Surrogate-model predictions

RuAl(110) on TaSi2(0001) (C40 structure)
functional: estimated r2SCAN+rVV10
remark: this method has passed no lab check, and failed one on pairs that react
work of separation: 4.86 J m⁻²

Ni2Si (100)/Bi4Se3 (0001)
functional: estimated r2SCAN+rVV10
work of separation: 1.59 J m⁻²